Estimates, from a fitted model

ML-estimated average atomic volume [Å³/atom]:
Li7Ga13: 16.75
Ce₃Cu₂₃Si₁₁: 13.80
MnNbSbO₆: 11.72
Fe₂Sn₅: 19.83
P6̄c2 NaMn(CS₃)F: 19.75
SeTe2C6S6: 22.1
LiCoSi: 12.88
Zn₀.₉₈₆S₀.₇₅₅As₀.₂₄₈₆P₀.₀₁₀₄: 20.3
GdH₅C₄MoN₂O₇: 11.63
P1̄ K₃GaH₈O₇: 11.16
RbBiNF₃O₃: 15.75
SiNiO₃: 10.12
Zn3P3Te6N2O12: 18.23
Gd₄Se₃O₄: 18.76
I4/mmm Sr₂As: 32.4
Rb4Be3P3ClO12: 15.20